Neither calculated nor measured, every value below is a machine-learned model's estimate of what the named method would find. Some random noise has been added.

This section concerns silver at an interstitial site at the junction of MoIr (relaxed from COD 1523679) and SiGe(001) (remark: an idealized interface), whose interface segregation energy (lowest-energy interface site minus semiconductor bulk site) in ML-DFT (r2SCAN) is -2.47 eV.
In the case of the sulfur interstitial adjacent to a substitutional boron dopant in Si, the binding energy of the complex for neutral defects (positive = bound) from ML-hybrid DFT (HSE06) is 0.98 eV.
The ML-hybrid DFT (HSE06) binding energy (positive if they attract) (between neutral defects) for the complex formed by a Co interstitial and a W interstitial (Co_i–W_i) in diamond-cubic germanium (No. 227) is about 0.92 eV.
ML-hybrid DFT (HSE06) puts the pair binding energy (positive = bound) for neutral pair from neutral constituents for a vacancy of Si next to Ta on Ge's site in zinc-blende SiGe (F-43m, an ordered alloy) at 3.0 eV.
[ML-DFT (r2SCAN)] The segregation energy (best interface site versus semiconductor bulk, negative values favour pile-up) for a-Si0.9Ge0.1O2 on Si(001) with a single platinum interstitial at the interface (remark: an idealized interface; a learned potential made the glass) is -0.1 eV.
ML-DFT (r2SCAN) minimum segregation energy (interface minus semiconductor interior, at the most favourable site) for the Pd_i defect at the interface of SiGe(001) with an overlayer of Yb (remark: an idealized interface): -2.4 eV.
